# Surrogate-model predictions for known or invented materials

crystal; symmetry; case; functional; remark; result
amorphous Ti69Ga22Ge9 oxide; -; -; ML-r2SCAN+rVV10; a learned potential made the glass; Young's modulus 114 GPa
CuAu2F8; P21/c; Au and Cu on each other's sites, charge: 0; ML-r2SCAN; -; energy to exchange two nearby atoms 1.5 eV
IrCrO3; P21/c; at 300 K; ML-r2SCAN+U; -; isotopically pure lattice thermal conductivity 25 W/(m K)
Ca9Cd8Ge10O41; I4/mmm; -; ML-HSE06; -; predicted band gap 1.6 eV
Sr2SiS4(20-1) surface; P2_1; -; ML-r2SCAN; -; ionization potential 5.0 eV
copper iron scandium oxide (CuFeSc2O6); P2/m; -; ML-r2SCAN+U; -; hole mass 2.0 m_e
CsCrCu2Ni2Se6; P4/nmm; -; ML-r2SCAN, quasi-harmonic to first order; -; mean linear thermal expansion at 300 K by r2SCAN 17 10⁻⁶/K
ZrI2Br; C2/m; -; ML-r2SCAN+D4; -; predicted band gap 0.4 eV